Estimates, from a fitted model

For each compound: ML-estimated modulus of compression [GPa]; ML-estimated formation enthalpy [eV/atom]; ML-estimated highest optical phonon frequency [cm⁻¹]
CeSbO4: 130 -2.70 741
Tl2PtBr4O4: 25.8 -0.65 683
Hf2Ni12P7: 200 -0.75 421
Sm2CrB6: 185 -0.63 859
ZrB2S5: 30.9 -0.98 878
Li4Cd2Ge3O10: 79 -2.00 819
Ca2NdCo4O8: 134 -2.23 630
Tl1.73Cd0.27Mn2O7: 196 -1.49 702
Ca2NiTeO6: 151 -2.27 743
SrCdP2O7: 70 -2.65 1181
CeN3Si: 158 -1.45 1030
Mg3Ge4IrO13: 137 -2.14 901
Be3Al1.79Cr0.21Si6O18: 169 -3.14 1218
Mn0.98Fe0.02CoGe: 119 -0.26 311
Mg0.3Fe0.7O: 154 -1.95 484
ordered Mg0.5Hg0.5AlAgTe3: 41.5 -0.47 353
Zr0.96Ti0.04GeO4: 232 -2.88 812
Zn0.9Mn0.1Se: 64 -0.85 247
Na7Mn5O2: 31.8 -0.55 346
MnMgH6O6: 62 -1.49 2971
BeIn2Se6Zn2: 46.3 -0.76 482
CoTl2As2F14: 18.4 -2.17 750
Cl4Cs2Ni: 14.2 -1.76 340
LaNiS: 92 -1.42 297